| Crystal | Symmetry | Case | Functional | Remark | Result |
|---|---|---|---|---|---|
| ordered Mg0.5Hg0.5Te | I-42d | H_i | an ML model of the study of a defect (r2SCAN+rVV10, against HSE06's band edges) | further charges may be stable | defect formation energy E_f (EF at midgap, most favorable chemical potentials) 1.64 eV |
| La3Te6Mo2 | Aem2 | - | ML-r2SCAN+rVV10 | without LO-TO splitting | highest-frequency Γ mode without LO–TO splitting 229 cm⁻¹ |
| CaZrSi2O7 | C2 | - | ML-r2SCAN meta-GGA | - | enthalpy of formation -3.35 eV/atom |
| Rb2NaAlCl6 | Fm-3m | - | ML-r2SCAN+rVV10 | - | predicted electronic band gap 5.13 eV |